Sc3Zn2 [I4/mmm]
functional: ML-r²SCAN
compression modulus: 73 GPa

rubidium 2-thiobarbiturate [C2/m, #12], at 300 K
functional: ML-r²SCAN
lattice thermal conductivity without isotope scattering: 0.96 W m-1 K-1

niobium nickel palladium oxide (Nb6Ni4Pd8O27) [P-4, #81]
functional: ML-r2SCAN+U
hole eff. mass: 4.3 m_e

barium aluminum oxide (Ba3Al4O9) [P-1, #2], Si replacing Al (SiAl)
functional: ML-DD-RSH-CAM
remark: further charges may be stable
(0/+1) defect level above the top of the valence band: 6.91 eV

amorphous Ta0.69Si0.25Te0.06O2.34
functional: ML-r²SCAN
remark: a learned potential made the glass
zero-frequency dielectric constant: 13.2

Sc2IrZn3 [R-3m], (01-12) surface
functional: ML-r²SCAN
specific surface energy: 1.56 J/m^2

platinum germanide (Pt2Ge) [P6_3/mmc, #194]
functional: ML-r2SCAN, quasi-harmonic to first order
α_V/3 at room temperature (r2SCAN): 11.6 10⁻⁶/K

intermetallic CuTaCo2 [Fm-3m, #225]
functional: ML-r²SCAN
compression modulus: 200 GPa